A fitted model's guesses for possibly hypothetical materials (not simulated directly).

Within ML-r2SCAN+rVV10, P63/mmc Tl(10-10) on I4/mmm Sr4P2O(001) (remark: this method failed a lab check) is found to have a work of separation (WoS) of 0.7 J m⁻². Within ML-r2SCAN+rVV10, P63/mmc CuS(0001) on Pnma PbBr2(100) (remark: this method failed a lab check) is found to have a work of separation (WoS) of 0.4 J m⁻². a film of lanthanum scandate (100) [Pnma] on PtGeSe (010) [Pca2_1] was studied in ML-r2SCAN+rVV10 (remark: this method failed a lab check), where its work of separation (WoS) equals 0.8 J m⁻². a film of zinc germanium nitride (010) [Pna2_1] on beryllium sulfide (100) [F-43m] was studied in ML-r2SCAN+rVV10 (remark: this method failed a lab check), where its work of separation (WoS) equals 1.9 J m⁻². Within ML-r2SCAN+rVV10, a film of HoMg (100) [Pm-3m] on aluminum niobate (001) [C2/m] (remark: this method failed a lab check) is found to have a work of separation (WoS) of 1.9 J m⁻². Within ML-r2SCAN+rVV10, a film of bismuth scandate (010) [Cc] on silver aluminum telluride (101) [I-42d] (remark: this method failed a lab check) is found to have a work of separation (WoS) of 1.1 J m⁻². Within ML-r2SCAN+rVV10, a film of Bi4Se3 (0001) [R-3m] on Ca2PI (10-14) [R-3m] (remark: this method failed a lab check) is found to have a work of separation (WoS) of 0.4 J m⁻². Within ML-r2SCAN+rVV10, a film of barium orthotitanate (10-1) [P2_1/c] on palladium disulfide (001) [Pbca] (remark: this method failed a lab check) is found to have a work of separation (WoS) of 0.5 J m⁻². Within ML-r2SCAN+rVV10, a film of ruthenium (0001) [P6_3/mmc] on Pt2Si3 (0001) [P6_3/mmc], fit 2 (remark: this method failed a lab check) is found to have a work of separation (WoS) of 3.9 J m⁻². a film of SrGa4 (101) [I4/mmm] on CdZnTe2 (100) [P-4m2] [zincblende (110)] was studied in ML-r2SCAN+rVV10 (remark: this method failed a lab check), where its work of separation (WoS) equals 1.0 J m⁻². Within ML-r2SCAN+rVV10, a film of SrMg2As2 (0001) [P-3m1] on molybdenum ditelluride (0001) [P6_3/mmc] (remark: this method failed a lab check) is found to have a work of separation (WoS) of 0.4 J m⁻². Within ML-r2SCAN+rVV10, a film of germanium dioxide (100) [P4_2/mnm] on Bi2Al4O9 (100) [Pbam], fit 2 (remark: this method failed a lab check) is found to have a work of separation (WoS) of 0.2 J m⁻².